Approximate values: calculated results with some random noise added.

In this work, the lowest obtained energy ΔE_min at 5.13 Å defect spacing and charge +2, measured from the closest-pair configuration for a zinc atom occupying an indium lattice site next to a tungsten atom occupying an indium lattice site in cubic In2O3 at the approximate r²SCAN level is 0.4 eV.
Using approximate r²SCAN, we find that the lowest obtained energy ΔE_min at 4.36 Å defect spacing and charge -2, measured from the closest-pair configuration for a nitrogen atom occupying an oxygen lattice site next to an aluminum atom occupying a hafnium lattice site in monoclinic HfO2 is -0.19 eV.
The approximate r²SCAN result for the lowest obtained energy ΔE_min at 3.38 Å defect spacing and charge -1, measured from the closest-pair configuration of C on N's site next to Hf on Si's site in beta-Si3N4 (P63/m) is about -0.40 eV.
For a nitrogen atom occupying an oxygen lattice site next to a fluorine atom occupying an oxygen lattice site in cubic Y2O3 (Ia-3, cubic), approximate r²SCAN gives the lowest obtained energy ΔE_min at 4.67 Å defect spacing and charge 0, measured from the closest-pair configuration as about 0.07 eV.
We report the approximate r²SCAN lowest obtained energy ΔE_min at 5.91 Å defect spacing and charge -2, measured from the closest-pair configuration for Be on In's site next to Be on In's site in zinc-blende InP (F-43m) as -0.22 eV.
For the lowest obtained energy ΔE_min at 5.45 Å defect spacing and charge -2, measured from the closest-pair configuration for boron on a lattice site next to boron on a lattice site in Si, the approximate r²SCAN value is -0.9 eV.
If you need the lowest obtained energy ΔE_min at 5.08 Å defect spacing and charge -1, measured from the closest-pair configuration for Cl on S's site next to Ti on Mo's site in 2H-MoS2 (P63/mmc), approximate r²SCAN gives 0.5 eV.
Property: lowest obtained energy ΔE_min at 3.85 Å defect spacing and charge +1, measured from the closest-pair configuration; system: the phosphorus–vacancy pair in Si; approximate r²SCAN value: 0.7 eV.
Note on a cadmium atom occupying a gallium lattice site next to a cadmium atom occupying a gallium lattice site in GaN (gallium nitride): lowest obtained energy ΔE_min at 4.5 Å defect spacing and charge -2, measured from the closest-pair configuration with approximate r²SCAN is -0.48 eV.
Approximate r²SCAN puts the lowest obtained energy ΔE_min at 4.84 Å defect spacing and charge -2, measured from the closest-pair configuration for a zinc atom occupying a gallium lattice site next to a carbon atom occupying an arsenic lattice site in CuAu-I ordered In0.5Ga0.5As (P-4m2, tetragonal, atomically ordered alloy) at 0.1 eV.
Note that the approximate r²SCAN lowest obtained energy ΔE_min at 5.68 Å defect spacing and charge +1, measured from the closest-pair configuration for tin on a lattice site next to phosphorus on a lattice site in Ge is about 0.18 eV.
